ML-r2SCAN+rVV10 gives amorphous As41Si17Te42 (remark: a learned potential made the glass) an energy of formation from the elements of 0.07 eV per atom.
ML-r2SCAN+rVV10 predicts that Al3Sc(111) on La2SiO5(100) (X1 oxyorthosilicate structure) (remark: this method failed a lab check) has an interface separation energy of 1.05 J/m².
ML-r²SCAN predicts that BaRhGaAl2 in Imm2 has an incompressibility of 62 GPa.
ML-r2SCAN+rVV10 predicts that TiN (100) on a ferroelectric orthorhombic ZrO2 (100) substrate (remark: this method failed a lab check) has a work of separation per unit area of 1.97 J/m².